crystal & space group & system & functional & ionization energy [eV] \\
\hline
K$_2$CuAsSe$_4$ & No. 82 & (120) face & ML-r²SCAN & 4.44 \\